Surrogate-model predictions

Formula & Space group & Case & Functional & Result \\
\hline
monoclinic HfO2 & P21/c & Ta_Hf-Cu_i complex & ML-HSE06 & energy lowering upon pairing, Ta_Hf(0) + Cu_i(0) → Ta_Hf–Cu_i(0) 0.66 eV \\
zinc-blende SiC & - & Li_C substitution beside a B atom occupying a Si site & ML-HSE06 & binding energy when E_F lies at mid-gap 2.13 eV \\